formula	symmetry	theory	mass density [g/cm^3]
SrCaCuNi2O6	P3m1	ML-r²SCAN+U	5.4
Mg₂BiS	No. 166	ML-r2SCAN meta-GGA	5.3
MgY₂	No. 166	ML-r2SCAN meta-GGA	3.7
Nb₉N₄	No. 155	ML-r2SCAN meta-GGA	8.3